# ML estimates for materials that may not exist (not first-principles results)

ML-r2SCAN+rVV10 run on TiCs2Se4 [C2/m, monoclinic] finished: electron effective mass = 2.8 m₀
ML-r2SCAN+rVV10 with HSE06 band edges run on Ca3BN3 (110)/CsBr (110) finished: ΔEv (Ca3BN3 relative to CsBr) = 3.81 eV
ML-r2SCAN meta-GGA run on PdBi2 [Fm-3m], (111) surface finished: γ_surf = 0.45 J m-2
ML-r2SCAN meta-GGA run on ZnFeTi4 [P4/mmm, tetragonal] finished: formation enthalpy = -0.15 eV atom⁻¹